All values below are estimates from a machine-learned model of what the named method would give, not calculations or measurements. Some random noise has been added.

Estimated relaxed work of adhesion for Sn(100) on YF3(001) (β-YF3 structure) with 9.2 atoms of Cl per square nanometre trapped beneath the film (remark: this method failed a lab check: a work of adhesion's change between two substrates) (surrogate r2SCAN+rVV10): 0.60 J/m2.
Question: For Pd2Si(11-21) (Fe2P structure) coated with W(110), with 3.8 P atoms per square nanometre at the boundary (remark: this method has passed no lab check, and failed one on pairs that react), what is the work of separation after relaxation in surrogate r2SCAN+rVV10? Answer: 2.38 J/m2.
For Pb(111) bonded to Hf-ended aluminium diboride-type HfB2(0001) with Cl at 1.14 monolayer coverage in between (remark: this method has passed no lab check, and failed one on pairs that react), the separation energy per unit area (after relaxation, impurity kept on the side that minimizes the energy) at the surrogate r2SCAN+rVV10 level of theory is 0.25 J/m2.
Our surrogate r2SCAN estimate of the separation energy per unit area (after relaxation, impurity kept on the side that minimizes the energy) for the RuAl(110)/Hf-ended SrHfO3(101) (orthorhombic perovskite structure) stack with O at an areal density of 5.3 nm^-2 between the layers (remark: not checked against measurements) is 0.85 J/m².
The value we adopt for the surrogate r2SCAN+rVV10 relaxed work of adhesion of a film of TiN(001) on β-YF3-type YF3(010) with O at an areal density of 13.6 nm^-2 at the interface (remark: this method failed a lab check: a work of adhesion's change between two substrates) is about 0.4 J/m².
Our surrogate r2SCAN+rVV10 estimate of the work of separation for TiN(001) on TaN-ended ε-Fe2N-type Ta2N(11-21) with 1.1e15 Cl atoms per square centimetre trapped beneath the film (remark: this method has passed no lab check, and failed one on pairs that react) is about 0.83 J/m².
The entry for Sr2TiO4(001) (K2NiF4 structure) coated with Cu(111), with C at a dose of 4.0e14 cm^-2 at the boundary (remark: this method failed a lab check: a work of adhesion's change between two substrates) records the surrogate r2SCAN+rVV10 relaxed separation work as 1.5 J/m2.
Going by surrogate r2SCAN, the relaxed interfacial work of separation for Cr(110) bonded to HfO2(111) (baddeleyite structure) with 1.2e15 atoms/cm² of H in between (remark: not checked against measurements) should be 0.8 J/m2.
Here the work of adhesion (energy per area to part the interface into relaxed surfaces, leaving the impurity where the energy is lower) for the Fe(110)/RuSi(110) (caesium chloride structure) interface after the addition of Cl at a coverage of 0.33 ML (remark: not checked against measurements) is given by surrogate r2SCAN as 0.16 J/m2.
The short answer is that the surrogate r2SCAN+rVV10 relaxed interfacial work of separation for the Tl(0001)/lithium niobate-type LiTaO3(10-10) interface after the addition of 4.3 N atoms per square nanometre (remark: this method failed a lab check: a work of adhesion's change between two substrates) is about 0.35 J/m².
System: the Rh(111)/rhombohedral perovskite-type LaAlO3(10-10) interface with H at a dose of 6.4e14 cm^-2 (remark: not checked against measurements); functional: surrogate r2SCAN; work of separation after relaxation: 0.63 J/m².
Going by surrogate r2SCAN+rVV10, the relaxed work of separation (cost per unit area of detaching the film, with the impurity on the more favourable face) for the Pt(111)/InTaO4(-111) (wolframite structure) interface with B at a coverage of 0.60 ML (remark: this method failed a lab check: a work of adhesion's change between two substrates) should be 1.8 J/m2.
When the TiN(001)/CaF2(110) (fluorite structure) junction incorporating Mn at 6.0 atoms per nm² (remark: this method failed a lab check: a work of adhesion's change between two substrates) is treated with surrogate r2SCAN+rVV10, the relaxed work of separation (cost per unit area of detaching the film, with the impurity on the more favourable face) is 0.9 J/m2.
The predicted work of separation after relaxation for a layer of Al(001) on a substrate of rhenium diboride-type ReB2(10-10) with Zr impurities at 1.1e15 cm⁻² sandwiched between them (remark: not checked against measurements), using surrogate r2SCAN, is about 3.1 J/m².
The short answer is that the surrogate r2SCAN+rVV10 relaxed interfacial work of separation for the In(101)/rock salt-type ZrC(001) interface after the addition of S at 0.58 monolayer coverage (remark: this method has passed no lab check, and failed one on pairs that react) is 0.6 J/m².
Here the work of separation (relaxed separated slabs minus the joined interface, per unit area, with the impurity on its preferred side) for the Cu(001)/Mo2N(001) (anti-anatase structure) interface with 8.9e14 atoms/cm² of Mg (remark: this method has passed no lab check, and failed one on pairs that react) is given by surrogate r2SCAN+rVV10 as about 2.6 J/m2.
Surrogate r2SCAN relaxed separation work for Ru(0001) in contact with Zr-ended aluminium diboride-type ZrB2(0001) across an interface containing Mg at an areal density of 6.4 nm^-2 (remark: not checked against measurements): about 1.8 J/m2.
The value we adopt for the surrogate r2SCAN+rVV10 separation energy per unit area (after relaxation, impurity kept on the side that minimizes the energy) of molybdenum disilicide-type WSi2(001) coated with TiN(001), with 1.2e15 Mn atoms per square centimetre at the boundary (remark: this method has passed no lab check, and failed one on pairs that react) is about 4.33 J/m2.
